Cu3Au (111)/1L MoSSe (S side down) contact | ML-r2SCAN+rVV10 | energy per unit area to separate the interface into unrelaxed slabs 0.85 J/m^2
cubic MgAu (111) deposited on rhombohedral InSe (0001) | ML-r2SCAN+rVV10 with HSE06 band edges (remark: this method failed a lab check) | Schottky barrier to the conduction band -0.21 eV
monoclinic FeMn2P12 (C2/c) | ML-DD-r2SCANH with spin-orbit coupling | estimated Eg 0.72 eV
ScIr/β-Ga2O3 (100) contact | ML-r2SCAN with HSE06 band edges (remark: this method failed a lab check) | Schottky barrier to the conduction band 0.08 eV
junction between In0.4375Al0.5625As0.375Sb0.625 and Ga0.875In0.125As, strained to InP (001) | ML-HSE06 with spin–orbit coupling (remark: this method failed a lab check) | barrier height for electrons going from the first layer to the second layer -0.76 eV
amorphous Hf57Al24Ta19 oxide | ML-DFT-r2SCAN (remark: a learned potential made the glass) | εs 16.8
junction between AgNbO3 and KTaO3, strained to NaNbO3 (001) | an ML model of a dielectric-dependent hybrid with spin–orbit coupling (remark: this method failed a lab check) | barrier height for electrons going from the first layer to the second layer 0.59 eV
orthorhombic K3NaO7P2 (C222_1), (011) surface plane | ML-DFT-r2SCAN | ionisation energy 4.75 eV
trigonal F6KLiSe (P312) | ML-DFT-r2SCAN | conduction-band effective mass 2.64 m₀
monoclinic Cs2InNa (P2_1/m), (001) surface plane | ML-DFT-r2SCAN | specific surface energy 0.10 J/m^2
Sr3GeBiSbP2O14 (P-1) | ML-DFT-r2SCAN | r2SCAN electronic dielectric constant 3.34
trigonal CuHgKSiTe4 (P3_1) | ML-DFT-r2SCAN | shear modulus of elasticity 12.9 GPa
monoclinic CNa3NiO7P (P2_1/m) | ML-r2SCAN+U and HSE06 | ε∞ 2.48
In (001)/1L MoSe2 contact | ML-r2SCAN+rVV10 with HSE06 band edges (remark: this method failed a lab check) | Schottky barrier to the conduction band 0.53 eV
trigonal STeZn2 (P3m1), Te_Zn center | ML-DD-RSH-CAM (remark: further charges may be stable) | transition level ε(0/1+) measured from the VBM 0.53 eV
tetragonal Pd5Sn3 (I4/mcm), Pd–Sn exchange defect, charge: 0 | ML-DFT-r2SCAN | formation energy of a close antisite pair 1.38 eV
Cu, molybdenum dissolved at low concentration | ML-DFT-r2SCAN | dissolution energy from the elemental solute 2.04 eV
non-crystalline SiO2-GeO2-MgO (molar ratio 79:11:10) | ML-r2SCAN with HSE06's shift (remark: a learned potential made the glass; this method failed a lab check) | estimated Tauc optical gap 5.93 eV
amorphous W46Fe42N12 | ML-DFT-r2SCAN (remark: a learned potential made the glass) | mass density (ρ) 13.98 g/cc
crystalline Cr3Tc–a-ZrO2 interface, with 2 O/nm² at the interface | ML-DFT-r2SCAN (remark: a learned potential made the glass; this method failed a lab check) | Φm,eff 4.08 eV
non-crystalline La2O3-HfO2-GeO2 (molar ratio 24.2:42.2:33.5) | ML-r2SCAN with HSE06's shift (remark: a learned potential made the glass; this method failed a lab check) | estimated Tauc optical gap 5.38 eV
cubic Ir (Fm-3m), titanium dissolved at low concentration | ML-DFT-r2SCAN | dissolution energy from the elemental solute -2.86 eV
In (001)/1L MoSSe (S side down) contact | ML-r2SCAN+rVV10 with HSE06 band edges (remark: this method failed a lab check) | Schottky barrier to the conduction band 0.26 eV
trigonal BaBi4Mg5 (P-3m1), vanadium replacing Bi | ML-r2SCAN+rVV10 with HSE06 band edges (remark: further charges may be stable) | transition level ε(1-/0) measured from the VBM 0.18 eV